Sr4Cu3In (Pmm2, orthorhombic); ML-r²SCAN; cohesive energy: 2.7 eV/atom
Zn24CoCu7Ru3Pt (P1, triclinic); ML-r²SCAN; cohesive energy: 2.7 eV/atom
Ti8VBi2 (P-4m2, tetragonal); ML-r²SCAN; cohesive energy: 4.3 eV/atom
SrCuPtSn2 (I-4m2, tetragonal); ML-r²SCAN; cohesive energy: 4.1 eV/atom
CsLi11B2Ta2(TaO4)4 (Imm2); ML-r2SCAN+rVV10; cohesive energy: 6.0 eV/atom
Hf5Ga (C2/m, monoclinic); ML-r²SCAN; cohesive energy: 5.9 eV/atom
Ge(OH)F (P-1, triclinic); ML-r2SCAN+rVV10; cohesive energy: 4.1 eV/atom
Al8Cu8Te4Au3S9 (P1); ML-r²SCAN; cohesive energy: 3.9 eV/atom
Ca6YAs4P (Pm, monoclinic); ML-r2SCAN+rVV10; cohesive energy: 4.2 eV/atom
Ti4IrPd (P4/mmm); ML-r²SCAN; cohesive energy: 5.6 eV/atom
Ga2Co9B7Ru6 (Fm-3m, cubic); ML-r²SCAN; cohesive energy: 5.6 eV/atom
KMo2Si3 (Amm2, orthorhombic); ML-r²SCAN; cohesive energy: 4.5 eV/atom
LaLiSnTeSe2 (Cmcm, orthorhombic); ML-r2SCAN+rVV10; cohesive energy: 4.2 eV/atom
BaAl3Hg2 (C2/m, monoclinic); ML-r²SCAN; cohesive energy: 2.6 eV/atom
La4Zn3Sb8 (I-42m, tetragonal); ML-r2SCAN+rVV10; cohesive energy: 3.8 eV/atom
Hf2Nb4Mn3C3 (C2/c); ML-r²SCAN; cohesive energy: 6.4 eV/atom